Estimated by a model fitted to DFT

crystal, case, method, binding energy (positive if they attract) (Si_Hf(0) + Be_i(0) → Si_Hf–Be_i(0)) [eV]
baddeleyite-type HfO2, Be-Si pair (Be_i–Si_Hf), ML-estimated hybrid DFT (HSE06), 2.04